ML-DFT-r2SCAN gives a NbRh contact on 6H-SiC(000-1) an interface energy E_int of 0.87 J/m^2.
ML-DFT-r2SCAN gives HfW2 on AlN(10-10) an interface energy E_int of 2.38 J/m^2.
ML-DFT-r2SCAN predicts that a TiRu contact on InAlP2(001) has an interface energy E_int of 0.69 J/m^2.
ML-DFT-r2SCAN predicts that a MgAu contact on Si(111) has an interface energy E_int of 0.81 J/m^2.
ML-DFT-r2SCAN gives an YPt3 contact on BeTe(001) an interface energy E_int of 0.23 J/m^2.
ML-DFT-r2SCAN predicts that a Ni2P contact on diamond(001) has an interface energy E_int of 3.70 J/m^2.
ML-DFT-r2SCAN gives a TiPt8 contact on InP(110) an interface energy E_int of 0.02 J/m^2.
ML-DFT-r2SCAN gives Ti3Ir on AlGaAs2(001) an interface energy E_int of 0.21 J/m^2.
ML-DFT-r2SCAN predicts that a ScAl3 contact on CdS(000-1) has an interface energy E_int of -0.61 J/m^2.
ML-DFT-r2SCAN gives a V3Pd contact on AlN(10-10) an interface energy E_int of 2.27 J/m^2.
ML-DFT-r2SCAN predicts that an YAs contact on CdS(10-10) has an interface energy E_int of -0.61 J/m^2.
ML-DFT-r2SCAN gives a PtCoO2 contact on AlGaAs2(001) an interface energy E_int of -3.23 J/m^2.
ML-DFT-r2SCAN gives TiNi3 on InAs(001) an interface energy E_int of 1.11 J/m^2.
ML-DFT-r2SCAN predicts that a ZrRuSi contact on Ga2AsSb(001) has an interface energy E_int of 0.74 J/m^2.
ML-DFT-r2SCAN predicts that a TaS2 contact on InAs(110) has an interface energy E_int of 0.42 J/m^2.
ML-DFT-r2SCAN predicts that a Pt3In contact on AlGaN2(0001) has an interface energy E_int of 0.97 J/m^2.